Neural-network predictions for materials that may not exist.

Within ML-DFT (r2SCAN), Y3Sc3Ga12Te6Se8 (space group C2/c) is found to have an electron effective mass of 0.7 m_0.

Within ML-DFT (r2SCAN), InLuN2(100) surface (space group Pna21) (from the bulk band edges) is found to have an ionization potential (IP) of 4.6 eV.